Learned estimates of DFT results for materials that may not exist

crystal  symmetry  case  theory  remark  result
ZnIn2SnP4  P-42m  -  ML-r2SCAN+rVV10  -  effective mass (holes) 0.44 m_0
La0.5Y0.5Al0.5Sc0.5O3/Sr0.5Pb0.5TiO3 on SrTiO3(001)  -  -  an ML model of a dielectric-dependent hybrid + SOC  this method failed a lab check  valence band offset ΔE_v (positive if lower in Sr0.5Pb0.5TiO3) -1.21 eV
In0.1875Ga0.8125Sb/In0.625Al0.125Ga0.25As on GaAs(110)  -  -  ML-HSE06 + SOC  this method failed a lab check  conduction band offset ΔE_c (positive if lower in In0.1875Ga0.8125Sb) -0.08 eV
RhSbP  P21/c, No. 14  germanium at the phosphorus position (Ge_P)  ML-HSE06  further charges may be stable  (0/-) charge transition level above the VBM 0.00 eV